According to ML-r2SCAN+rVV10, Cd4TeSeBr4 (P63, hexagonal) has an isotopically pure average lattice thermal conductivity at 300 K (r2SCAN, BTE) of 0.54 W/mK. At the ML-r2SCAN level, rubidium potassium rhodium hydride (RbK2RhH6) (P1, triclinic) (temperature: 300) shows an isotopically pure average lattice thermal conductivity at 300 K (r2SCAN, BTE) of 1.67 W/mK. At the ML-r2SCAN level, scandium indium nitride (Sc4InN5) (I4/m, tetragonal) (calculated at 300 K) shows an isotope-pure lattice thermal conductivity (LTC) of 11.9 W/mK. According to ML-r2SCAN, C13H15N3O2 (P21/m, monoclinic) (calculated at 300 K) has an isotope-pure lattice thermal conductivity (LTC) of 1.57 W/mK. At the ML-r2SCAN+rVV10 level, rubidium selenide (Rb2Se) (Fm-3m, cubic) (calculated at 300 K) shows an isotope-pure lattice thermal conductivity (LTC) of 2.46 W/mK. At the ML-r2SCAN level, BeP2O6 (I213) (at 300 K) shows an isotope-pure lattice thermal conductivity (LTC) of 2.83 W/mK. According to ML-r2SCAN, TlEuMo2O8 (P4/nnc) (at 300 K) has an isotope-pure lattice thermal conductivity (LTC) of 1.09 W/mK. According to ML-r2SCAN, indium gallium aluminum sulfide (InGa2AlS4) (P3m1, trigonal) (calculated at 300 K) has an isotope-pure lattice thermal conductivity (LTC) of 16.4 W/mK. According to ML-r2SCAN+rVV10, Cu2ZnSiTe2S2 (C2, monoclinic) has an isotopically pure average lattice thermal conductivity at 300 K (r2SCAN, BTE) of 6.1 W/mK. According to ML-r2SCAN, CsB3O5 (C2/c) (at 300 K) has an isotope-pure lattice thermal conductivity (LTC) of 2.81 W/mK. According to ML-r2SCAN, NaSbO2(OH)2 (C2/m, monoclinic) (calculated at 300 K) has an isotope-pure lattice thermal conductivity (LTC) of 7.4 W/mK. According to ML-r2SCAN, Ca3Ge2P4 (P21/c) (at 300 K) has an isotope-pure lattice thermal conductivity (LTC) of 5.3 W/mK. According to ML-r2SCAN, K2Ge(OH)6 (R-3, rhombohedral) (calculated at 300 K) has an isotope-pure lattice thermal conductivity (LTC) of 2.71 W/mK. According to ML-r2SCAN, Ca4ZnHgO8 (Pmma) (temperature: 300) has an isotopically pure average lattice thermal conductivity at 300 K (r2SCAN, BTE) of 4.0 W/mK. According to ML-r2SCAN+rVV10, sodium strontium telluride (Na2SrTe2) (Ibam, orthorhombic) (calculated at 300 K) has an isotope-pure lattice thermal conductivity (LTC) of 1.34 W/mK. At the ML-r2SCAN+rVV10 level, Al2PAs (P-4m2, tetragonal) (calculated at 300 K) shows an isotope-pure lattice thermal conductivity (LTC) of 67 W/mK. At the ML-r2SCAN+rVV10 level, Ga2S3 (C2) (at 300 K) shows an isotope-pure lattice thermal conductivity (LTC) of 9.2 W/mK. According to ML-r2SCAN, BaRa2NiOsRuO9 (C2/m, monoclinic) (calculated at 300 K) has an isotope-pure lattice thermal conductivity (LTC) of 2.76 W/mK. At the ML-r2SCAN+rVV10 level, sodium yttrium hafnium sulfide (Na3Y3HfS8) (R-3m, rhombohedral) (calculated at 300 K) shows an isotope-pure lattice thermal conductivity (LTC) of 2.79 W/mK. According to ML-r2SCAN, potassium lanthanum ruthenium hydride (KLaRuH6) (F-43m, cubic) has an isotopically pure average lattice thermal conductivity at 300 K (r2SCAN, BTE) of 9.2 W/mK. At the ML-r2SCAN level, CaSn2F6 (P21/c) (at 300 K) shows an isotope-pure lattice thermal conductivity (LTC) of 0.88 W/mK. At the ML-r2SCAN+U level, Cu3O2F2 (I422, tetragonal) (calculated at 300 K) shows an isotope-pure lattice thermal conductivity (LTC) of 6.7 W/mK. According to ML-r2SCAN+rVV10, silver chromium sulfide (AgCrS2) (R-3m, rhombohedral) (calculated at 300 K) has an isotope-pure lattice thermal conductivity (LTC) of 11.0 W/mK. According to ML-r2SCAN, CoSi8C8 (P43212, tetragonal) (temperature: 300) has an isotopically pure average lattice thermal conductivity at 300 K (r2SCAN, BTE) of 60 W/mK. At the ML-r2SCAN+U level, MoNbF6 (P-1) (at 300 K) shows an isotope-pure lattice thermal conductivity (LTC) of 3.9 W/mK. According to ML-r2SCAN+rVV10, ZnGeAsP (P-43m, cubic) has an isotopically pure average lattice thermal conductivity at 300 K (r2SCAN, BTE) of 34 W/mK. At the ML-r2SCAN+rVV10 level, calcium silver sulfide (Ca3Ag2S4) (C2/m, monoclinic) (calculated at 300 K) shows an isotope-pure lattice thermal conductivity (LTC) of 1.30 W/mK. At the ML-r2SCAN+rVV10 level, WSeS (Pm, monoclinic) shows an isotopically pure average lattice thermal conductivity at 300 K (r2SCAN, BTE) of 56 W/mK. At the ML-r2SCAN+rVV10 level, Zn3SSe2 (Cc, monoclinic) (temperature: 300) shows an isotopically pure average lattice thermal conductivity at 300 K (r2SCAN, BTE) of 16.0 W/mK. At the ML-r2SCAN level, Mg5SeO4 (I4/mmm, tetragonal) (calculated at 300 K) shows an isotope-pure lattice thermal conductivity (LTC) of 11.8 W/mK. At the ML-r2SCAN level, Ba6Zn4Si6Ni4S21O5 (C2/c, monoclinic) (calculated at 300 K) shows an isotope-pure lattice thermal conductivity (LTC) of 1.06 W/mK. According to ML-r2SCAN, Ca5Al2Si2N8 (Pbcn, orthorhombic) (calculated at 300 K) has an isotope-pure lattice thermal conductivity (LTC) of 4.5 W/mK.